| compound | space group | case | method | result |
|---|---|---|---|---|
| CaSi4O9 | P-6c2 | Ca-site La (La_Ca) | ML-r²SCAN, against HSE06's band edges | deepest defect level measured from the nearest band edge 1.2 eV |
| La2Ru3Si5 | Ibam | - | ML-DFT (r2SCAN) | Young's modulus of elasticity 213 GPa |